monolayer GaS/AuIn₂(111)
functional: ML-r²SCAN+rVV10
unrelaxed work of separation: 0.28 J/m²

hexagonal La₂Si₃O₉ (space group P6₃/m, no. 176), La and O on each other's sites, charge: 0
functional: ML-r2SCAN
energy to exchange two nearby atoms: 8.91 eV

P21/m Zn3Mo2O9(10-2) on Fd-3m ZnGa2O4(100), fit 2
functional: ML-r²SCAN+rVV10 with HSE06 band edges
valence offset (film less substrate): 0.96 eV

(012)-oriented monoclinic Sr₂Lu₂O₅ surface (space group P2₁/m, no. 11), from the bulk band edges
functional: ML-r2SCAN
ionization potential: 4.43 eV

Nb₃Pt/3C-SiC(100) interface
functional: ML-r2SCAN
interface energy: 1.86 J/m²

monoclinic Au₅Ge₃ (space group C2/c, no. 15), gold vacancy migration, path: the easiest
functional: ML-r²SCAN on a learned potential's paths
migration barrier: 0.39 eV

(ZrO₂)₀.₅₅₁(Al₂O₃)₀.₂₆₁(Nb₂O₅)₀.₁₈₈ glass
functional: ML-r²SCAN+rVV10
remark: a learned potential made the glass
formation energy: -3.27 eV/atom

rhombohedral CsTb₇Al₄Se₄As₂Te₂ (space group R3̄m, no. 166)
functional: ML-r²SCAN+rVV10
remark: 4f levels left out
estimated band gap: 0.00 eV

tetragonal CdZnSe₂ (space group I4̄2d, no. 122), native cadmium interstitial (Cdᵢ), at the chemical potential limit most favorable to the defect
functional: ML-r²SCAN+rVV10 with HSE06 band edges
remark: further charges may be stable
formation energy with Fermi level in mid gap: 1.37 eV

Pm3̄m TmTl(100) contact to F4̄3m GaSb(110)
functional: ML-r²SCAN+rVV10 with HSE06 band edges
remark: this method failed a lab check; 4f levels left out
electron barrier: 0.50 eV

Ga₈Ge₂₅Te₁₉S₄₈ glass (at.%)
functional: ML-HSE06
remark: a learned potential made the glass
estimated gap without tail states: 2.00 eV

tetragonal YAsO₄ (space group I4₁/a, no. 88)
functional: ML-r2SCAN
shear modulus: 77 GPa

monoclinic Tl₃LaO₆ (space group P2/m, no. 10)
functional: ML-r2SCAN
formation energy: -1.48 eV per atom

(101)-oriented monoclinic Sr₄Cu₃Ge₉Se₁₆ surface (space group C2, no. 5)
functional: ML-r²SCAN+rVV10
surface energy: 0.49 J/m²

amorphous Si61Zr21Al18 oxynitride with 47% N
functional: ML-r2SCAN
remark: a learned potential made the glass
static dielectric constant: 10.4

triclinic Ba₂SnInP (space group P1̄, no. 2)
functional: ML-HSE06
estimated band gap: 0.10 eV

monoclinic Dy₂ScAlO₆ (space group P2₁/c, no. 14), neutral oxygen vacancy defect (Vac_{O}), O-rich
functional: ML-r2SCAN
formation energy: 7.12 eV

MgSn2O3 (space group Pnma), N on O's site, in the growth that favours it most
functional: ML-r²SCAN with HSE06 band edges
remark: further charges may be stable
formation energy with Fermi level in mid gap: 1.56 eV

triclinic C₁₈H₁₄F₄Cr₂O₂ (space group P1̄, no. 2)
functional: ML-r²SCAN+rVV10
bulk modulus: 11.7 GPa

orthorhombic Mo₂O₃F (space group Cmcm, no. 63)
functional: ML-r²SCAN+U
formation energy: -2.12 eV per atom

Ba0.5Sr0.5TiO3/K0.5Ag0.5SbO3 on K0.5Ag0.5TaO3(001)
functional: an ML model of a dielectric-dependent hybrid + SOC
remark: this method failed a lab check
electron barrier from the first layer into the second: -1.97 eV

W(110)/SrMoO₄(001) (scheelite type)
functional: ML-r²SCAN+rVV10
remark: this method failed a lab check
work of separation: 1.58 J/m²

rhombohedral Ti₄B₃O (space group R3̄m, no. 166)
functional: ML-PBEsol
resistivity at 300 K: 32.3 μΩ cm

tetragonal NbPd₄ (space group I4/m, no. 87), neutral niobium vacancy defect (Vac_{Nb}), Nb-rich
functional: ML-r2SCAN
formation energy: 2.83 eV